These calculated values have been blurred a little, so none is exact.

If you need the electron barrier from the lower sheet into the upper for monolayer MoTeS stacked on monolayer HfSeS, approximate r2SCAN+rVV10 with HSE06 band edges gives -0.05 eV.
For a system consisting of monolayer SbI3 stacked on monolayer In2Se3-tet, the approximate r2SCAN+rVV10 with HSE06 band edges electron barrier from the lower sheet into the upper is 0.11 eV.
Approximate r2SCAN+rVV10 with HSE06 band edges electron barrier from the lower sheet into the upper for monolayer PbFI stacked on monolayer In2Se3-down: about -0.23 eV.
With exchange and correlation described by approximate r2SCAN+rVV10 with HSE06 band edges, the electron barrier from the lower sheet into the upper for BiTeBr on BiOBr is about -0.86 eV.
When monolayer MoSe2 stacked on monolayer PtSe2 is treated with approximate r2SCAN+rVV10 with HSE06 band edges, the electron barrier from the lower sheet into the upper is 0.0 eV.
For a system consisting of monolayer TeO2 stacked on monolayer BiOI, the approximate r2SCAN+rVV10 with HSE06 band edges electron barrier from the lower sheet into the upper is about 1.8 eV.
We consider monolayer BN stacked on monolayer CaFI, for which the approximate r2SCAN+rVV10 with HSE06 band edges electron barrier from the lower sheet into the upper is about 0.51 eV.
The approximate r2SCAN+rVV10 with HSE06 band edges result for the electron barrier from the lower sheet into the upper of monolayer arsenene stacked on monolayer InSe is 0.67 eV.
In this work, the electron barrier from the lower sheet into the upper for monolayer LaOBr stacked on monolayer PdSe2 at the approximate r2SCAN+rVV10 with HSE06 band edges level is 1.40 eV.
